Surrogate-model predictions

ML-HSE06 run on bixbyite In2O3, nearest-neighbour pair of an extra O atom between lattice sites and Na at a site normally held by In (remark: shallow levels aren't counted) finished: position of the -1/-2 level above the VBM = 2.21 eV
ML-HSE06 run on 3C-SiC (F-43m), As on Si's site next to N on Si's site (remark: shallow levels aren't counted) finished: +2/+1 charge-state transition energy above the VBM = 1.48 eV
ML-HSE06 run on cubic Y2O3 (Ia-3), Be_Y-La_Y complex (remark: shallow levels aren't counted) finished: E_C − ε(-1/-2) = 0.1 eV
ML-estimated HSE06 run on hexagonal La2O3 (P-3m1), nearest-neighbour configuration of the Ta_La substitutional defect and the Zr-on-La substitution (remark: shallow levels aren't counted) finished: transition level below conduction band (0/-1) = 0.59 eV
ML-estimated HSE06 run on monoclinic ZrO2 (P21/c), Ti atom occupying a Zr site beside Ta replacing a Zr atom finished: pair binding energy at total charge -2 = 0.06 eV
ML-HSE06 run on wurtzite GaN, nearest-neighbour pair of the Re-on-Ga substitution and one H atom in an interstitial position (remark: shallow levels aren't counted) finished: E(+3/+2) − E_VBM = 0.95 eV
estimated HSE06 run on In0.5Ga0.5As, with In and Ga in alternate (001) planes (the real alloy is mostly random), beryllium at a gallium site next to lithium substituting for gallium finished: binding energy when E_F lies at the valence band's top = 0.19 eV
ML-predicted HSE06 run on α-Al2O3, nearest-neighbor pair of interstitial beryllium and yttrium at an aluminum site (remark: shallow levels aren't counted) finished: transition level above valence band (0/-1) = 8.03 eV
ML-estimated HSE06 run on β-Ga2O3, Sc substituting for Ga adjacent to the W_Ga substitutional defect finished: neutral-state association energy = 0.05 eV
estimated r2SCAN run on TiC (Fm-3m), substitutional Ta on the Ti sublattice diffusing with a Ti vacancy, rock-salt finished: diffusion barrier = 5.27 eV
ML-estimated HSE06 run on wurtzite AlN (P63mc), Be_Al-P_Al complex finished: fixed-charge binding energy for Be_Al(-1) + P_Al(+2) → Be_Al–P_Al(+1) = 1.21 eV
surrogate HSE06 run on monoclinic HfO2 (P21/c), Mo at a Hf site next to a Cu interstitial finished: binding energy (attraction positive) for Mo_Hf(-2) + Cu_i(-1) → Mo_Hf–Cu_i(-3) = 0.63 eV
ML-estimated HSE06 run on silicon, Pd on Si's site next to Pd on Si's site finished: energy released by the reaction Pd_Si(+1) + Pd_Si(+1) → Pd_Si–Pd_Si(+2) = 0.89 eV
ML-HSE06 run on α-quartz GeO2 (P3121), As_Ge-Cu_i complex (remark: shallow levels aren't counted) finished: +2/0 transition level relative to the CBM (downward) = 2.35 eV
ML-predicted HSE06 run on zinc-blende GaAs, Sn_Ga-Na_i complex finished: pair binding energy at total charge 0 = -0.03 eV
ML-predicted HSE06 run on β-Si3N4 (P63/m), interstitial Cr beside Mn replacing a Si atom (remark: shallow levels aren't counted) finished: E_C − ε(0/-1) = 2.79 eV
surrogate HSE06 run on fluorite CaF2, phosphorus substituting for fluorine next to zinc in place of one calcium atom (remark: shallow levels aren't counted) finished: transition level above valence band (+2/+1) = 3.85 eV
estimated r2SCAN run on anatase TiO2, Y on Ti moving with a neighbouring V_Ti carrying total charge -5 finished: migration barrier = 2.28 eV
estimated HSE06 run on tetragonal SrTiO3, substitutional Re on the Ti site as a nearest neighbour of the Ti vacancy finished: binding energy (positive if they attract) (Re_Ti(+3) + v_Ti(-4) → Re_Ti–v_Ti(-1)) = 0.8 eV
surrogate r2SCAN run on SiO2, Nb in interstitial configuration carrying total charge +3, α-quartz finished: migration energy = 0.66 eV
ML-HSE06 run on YF3, diffusing Cu interstitials, q = 0, orthorhombic finished: rate-limiting migration barrier = 0.7 eV
ML-estimated HSE06 run on SiGe, ordered as zinc blende (the real alloy is random), Sn_Ge-Zn_Ge pair finished: binding energy with the Fermi level at mid-gap = -0.01 eV
ML-estimated HSE06 run on cubic BN, Mg_B substitutional defect immediately neighbouring the F_N substitutional defect finished: binding energy (positive if they attract) (F_N(+2) + Mg_B(-1) → F_N–Mg_B(+1)) = 3.3 eV
ML-predicted HSE06 run on Si2N2O (Cmc21), C at an interstitial site next to substitutional Re on the Si site (remark: shallow levels aren't counted) finished: ε(+1/0) above the valence band maximum = 2.9 eV